Surrogate-model predictions

At the ML-estimated r2SCAN+rVV10 level, F-43m CdS(110) on Pbcn CaB2O4(001) shows a work of separation per unit area of 0.45 J/m^2.
At the ML-estimated r2SCAN+rVV10 level, the cubic CdS(110)/Rb<sub>2</sub>Te(110) interface shows a work of separation per unit area of 0.58 J/m^2.
According to ML-estimated r2SCAN+rVV10, I-4 Ni3P(110) on Pm-3m TiRe(110) has a work of separation per unit area of 4.32 J/m^2.
At the ML-estimated r2SCAN+rVV10 level, the Hf<sub>3</sub>AlN(001)/LiI(111) interface (remark: this method failed a lab check: work of separation) shows a work of separation per unit area of 0.88 J/m^2.
According to ML-estimated r2SCAN+rVV10, P42/mnm TaO2(100) on Fm-3m NaCl(100) (remark: this method failed a lab check: work of separation) has a work of separation per unit area of 0.36 J/m^2.
At the ML-estimated r2SCAN+rVV10 level, P63mc CuI(10-10) on P63/mmc LaSeF(0001) shows a work of separation per unit area of 0.45 J/m^2.
At the ML-estimated r2SCAN+rVV10 level, the Cu(111)/Zn(10-10) interface shows a work of separation per unit area of 2.58 J/m^2.
At the ML-estimated r2SCAN+rVV10 level, I4/mmm TiGa3(001) on R-3m Sr3V2O8(01-12) (remark: this method failed a lab check: work of separation) shows a work of separation per unit area of 1.16 J/m^2.